Estimates for ideal, clean interfaces

1. Al(111) deposited on TiGe2(001): ML-predicted r²SCAN+rVV10 W_sep 2.5 J m-2